| formula | symmetry | method | density of states at the Fermi level with spin-orbit coupling [per eV per atom] |
|---|---|---|---|
| monoclinic Al8Ba2Fe3MnRh2 | C2/m | ML-r2SCAN | 0.450 |
| monoclinic BiPSn | Cc | ML-r2SCAN+rVV10 | 0.280 |
| cubic Fe4NbY | F-43m | ML-r2SCAN | 0.644 |
| monoclinic Bi3OsTh4 | P2/c | ML-r2SCAN+rVV10 | 0.65 |
| orthorhombic Pd2Rh | Pnma | ML-r2SCAN | 1.19 |
| orthorhombic AgGaHo | Pnma | ML-r2SCAN | 0.462 |
| tetragonal Ca2GaGe4Rh3 | P-4m2 | ML-r2SCAN | 0.519 |
| orthorhombic GaIrRhSc | Pmmm | ML-r2SCAN | 0.158 |
| orthorhombic Ba2Ga2La3 | Immm | ML-r2SCAN | 0.80 |
| Sc5GaAl2 | I4/mcm | ML-r2SCAN | 0.69 |
| tetragonal Bi2Pd2Sr | I4/mmm | ML-r2SCAN | 0.399 |
| monoclinic Bi3IrTe | P2_1/m | ML-r2SCAN+rVV10 | 0.375 |